Values estimated by a neural network for real and hypothetical materials (not first-principles results)

Q: What does ML-r2SCAN+rVV10 give for YSb2(101) surface [Cmce, #64]?
A: The work function φ is 4.4 eV.

Task: estimate the ML-r2SCAN+U result for Ag2RhF5 [Cmcm, #63] (T/K = 300).
Answer: lattice thermal conductivity κ_l in the absence of isotopic disorder 1.0 W m⁻¹ K⁻¹